Approximate values from a learned model for materials that may not exist.

Calculations on Na6Cd4(O2)(SO4)6 (space group R32) with ML-r2SCAN, quasi-harmonic to first order yield a mean linear thermal expansion coefficient at 300 K from r2SCAN of 18 ppm/°C.
With ML-r2SCAN+rVV10, we obtain for trigonal Zn3SiSe2F6 (space group P-3m1, trigonal) a predicted VBM–CBM gap of 3.9 eV.
Calculations on BaSc5S6 (space group C2/m) with ML-r2SCAN yield a shear modulus G of 50 GPa.
With ML-r2SCAN+rVV10 with HSE06 band edges, we obtain for Au(001) on BaSO4(100) (baryte structure) an electron Schottky barrier of 3.9 eV.
Calculations on the (001) face of tetragonal Mg5Ni2O8 (space group I4/mmm, tetragonal) with ML-r2SCAN yield a vacuum work function of 4.9 eV.
With ML-r2SCAN with HSE06 band edges, we obtain for a La3Se4 contact on diamond (110) (remark: this method failed a lab check) an electron Schottky barrier of 3.8 eV.
With ML-r2SCAN, we obtain for tetragonal Sr3Ca6Si3Pb2O7 (space group P4/mmm, tetragonal) a bulk elastic modulus of 70 GPa.
Calculations on tetragonal MnTe8As2Pd12Pt2 (space group P4mm, tetragonal) with ML-r2SCAN yield a Drude plasma energy ħΩ_p of 3.4 eV.
Calculations on In0.5625Ga0.4375As/GaAs0.4375Sb0.5625 on InAs(001) with ML-HSE06 + SOC (remark: this method failed a lab check) yield a conduction band step from In0.5625Ga0.4375As to GaAs0.4375Sb0.5625 of 0.4 eV.
Calculations on Li substituting for Be in B1 BeO with ML-r2SCAN with HSE06 band edges (remark: further charges may be stable) yield an E(-/0) - E_VBM of 1.4 eV.
Calculations on amorphous Si0.61Y0.26Ta0.13OxNy (N/(N+O) = 0.35) with ML-r2SCAN+rVV10 (remark: a learned potential made the glass) yield a per-atom formation energy of -2.5 eV atom⁻¹.
With ML-HSE06, we obtain for orthorhombic AlTl2V4Se11 (space group P212121, orthorhombic) an electronic dielectric constant of 10.
With ML-HSE06, we obtain for rhombohedral (SOF3)(BF4) (space group R3m, rhombohedral) an electronic dielectric constant of 1.9.
With ML-r2SCAN+U, we obtain for the (114) face of tetragonal Cs2TlFeO4 (space group I-4, tetragonal) a surface energy γ of 0.5 J/m2.
Calculations on interstitial O in KHSiO3 (space group Cmce) (in the growth that favours it most) with ML-r2SCAN+rVV10 with HSE06 band edges (remark: further charges may be stable) yield a formation energy with the Fermi level at midgap of 2.3 eV.
With ML-r2SCAN+rVV10, we obtain for hexagonal Ti4SnH4N2O8 (space group P63/mcm, hexagonal) an enthalpy of formation of -2.1 eV atom⁻¹.
Calculations on one antimony and one scandium atom with their lattice sites swapped in rhombohedral ordered ScSb0.5As0.5 (space group R3, rhombohedral) (charge: 0) with ML-r2SCAN yield a ΔE for site exchange of a nearby atom pair of 5.2 eV.
Calculations on the AlxGa1−xSb (x = 0.5625)/InxAl1−xAs (x = 0.3125) heterojunction, coherently strained to (001)-oriented InAs with ML-HSE06 + SOC (remark: this method failed a lab check) yield a conduction band step from Al0.5625Ga0.4375Sb to In0.3125Al0.6875As of -0.5 eV.
With ML-r2SCAN+U, we obtain for the (100) face of monoclinic K2CuZr2Cl12·6H2O (space group P21/c, monoclinic) a surface energy γ of 0.2 J/m2.
With ML-r2SCAN with HSE06 band edges, we obtain for Si substituting for Ga in hexagonal GaN (space group P63mc, hexagonal) (in the growth that favours it most) (remark: further charges may be stable) a formation energy with the Fermi level at midgap of -0.6 eV.
With ML-r2SCAN, we obtain for rhombohedral PdPt3Al4 (space group R3, rhombohedral) an enthalpy of formation of -1.1 eV atom⁻¹.
With ML-r2SCAN with hybrid band edges, we obtain for an a-Hf0.7Tm0.3O1.85/InAlAs2 gate stack (remark: a learned potential made the glass; this method failed a lab check; 4f levels left out) a conduction band offset (CBO, Hf0.7Tm0.3O1.85 minus InAlAs2) of 1.9 eV.
With ML-r2SCAN, we obtain for cubic Ca3NiPd12Au12 (space group F-43m, cubic) a bulk elastic modulus of 137 GPa.
With ML-r2SCAN+rVV10, we obtain for a film of P42/mnm iridium oxide (110) on P42/mnm germanium dioxide (110) (remark: this method failed a lab check) a work of separation (WoS) of 1.4 J/m2.